ML-r2SCAN gives amorphous iron-tungsten-boron-carbon (66 at.% Fe, 24 at.% W, 5 at.% B and 5 at.% C) (remark: a learned potential made the glass; the modulus is about 15% above a fully relaxed glass's) a modulus of elasticity of 172 GPa. ML-r²SCAN+rVV10 predicts that a Pt2SnP7F24(10-11) slab (space group R3m) has a surface energy σ of 0.1 J/m^2. ML-r²SCAN+rVV10 with HSE06 band edges predicts that Li on W's site in In8W7Se22 (space group P-6) (in the growth that favours it most) (remark: further charges may be stable) has a defect formation enthalpy with the Fermi energy at midgap of 2.0 eV. ML-r2SCAN predicts that BaEr2Te4 (space group Pnma) has an electron effective mass m* of 0.4 m0. ML-r2SCAN gives a neutral La vacancy in LaIr2Si (space group I41/amd) (La-rich) a defect formation energy of 5.0 eV. ML-PBEsol gives Ti9VC2Sb6 (space group P312) an estimated energy band gap of 0.0 eV. ML-r2SCAN gives BaMoO3F2 (space group P21) an estimated energy band gap of 3.7 eV. ML-r²SCAN+rVV10 with HSE06 band edges predicts that monolayer ZrS3 supported on Ru(10-10) (remark: this method failed a lab check) has an electron barrier height of 0.2 eV. ML-r²SCAN+rVV10 with HSE06 band edges gives a selenium antisite on the carbon site (Se_C) in ordered CTe0.5Se0.5 (space group Pm) (in the growth limit that most favours this defect) (remark: further charges may be stable) a defect formation enthalpy with the Fermi energy at midgap of 1.5 eV. ML-r²SCAN with HSE06 band edges gives oxygen replacing fluorine (O_F) in fluorite calcium difluoride (remark: further charges may be stable) an E(0/−1) - E_VBM of 4.3 eV. ML-HSE06 predicts that Nd5AsSe5 (space group C2/m) (remark: 4f levels left out) has an estimated energy band gap of 0.0 eV. ML-r2SCAN gives a La5AgZn4(001) slab (space group P4/mmm) a workfunction of 3.6 eV. ML-r2SCAN gives a (100) slab of BaRhO3 (barium rhodate) (space group C2/m) an E_ad of H using r²SCAN of -1.5 eV. ML-r2SCAN predicts that CsCaNiH6 (space group F-43m) has a shear modulus of 18 GPa. ML-r²SCAN+rVV10 gives a CCl3F(120) slab (space group Pnma) a surface energy σ of 0.1 J/m^2. ML-r2SCAN gives an InGdAl4(100) slab (space group F-43m) a workfunction of 3.8 eV.